Surrogate-model predictions

When B2 TbMg(110) on top of cubic yttrium oxide (110) is calculated with surrogate r²SCAN+rVV10 (remark: this method failed a lab check: work of separation), the work of separation is 1.46 J/m^2.
When the beryllium(0001)/Si-terminated titanium silicon carbide (0001) interface is calculated with surrogate r²SCAN+rVV10 (remark: this method has passed no lab check, and failed one on pairs that react), the work of separation is 2.56 J/m^2.
When Fm-3m Al(111) on I4/m Nb5Se4(100) is calculated with surrogate r²SCAN+rVV10, the work of separation is 0.62 J/m^2.
We ran surrogate r²SCAN+rVV10 on Pm-3m HoMg(100) on Fm-3m K2PtCl6(110) (remark: this method failed a lab check: work of separation) and found that its work of separation is 3.07 J/m^2.
When tetragonal copper dialuminide (101) on top of tetragonal yttrium disilicide (101) is calculated with surrogate r²SCAN+rVV10, the work of separation is 1.95 J/m^2.
When trigonal titanium ditelluride (0001) on top of fluorite-type nickel disilicide (111) is calculated with surrogate r²SCAN+rVV10, the work of separation is 0.77 J/m^2.
When pyrite-type palladium diarsenide (100) on top of cubic Co₂MnGa(100) is calculated with surrogate r²SCAN+rVV10, the work of separation is 2.92 J/m^2.
When kagome CoSn(101̄0) on top of cubic germanium(111) is calculated with surrogate r²SCAN+rVV10 (remark: this method failed a lab check: work of separation), the work of separation is 2.06 J/m^2.